Estimated by a model fitted to DFT

At the estimated HSE06 level, the Li_Hf substitutional defect directly beside one H atom in an interstitial position in baddeleyite-type HfO2 (remark: shallow levels aren't counted) shows a transition level above valence band (+1/0) of 0.77 eV.
According to ML-estimated HSE06, the Be_Al-V_Al complex in α-Al2O3 (remark: shallow levels aren't counted) has a thermodynamic +1/0 level above the valence band of 1.11 eV.
According to estimated hybrid DFT (HSE06), the vanadium interstitial neighboring a Ge dopant on a C site in 4H-SiC (remark: shallow levels aren't counted) has a donor level (0/1+) above E$_{v}$ of 2.43 eV.
According to ML-HSE06, a complex of a Cd atom occupying a Si site and a Be interstitial in c-Si (remark: shallow levels aren't counted) has a ε(+1/0) − E_V of 0.2 eV.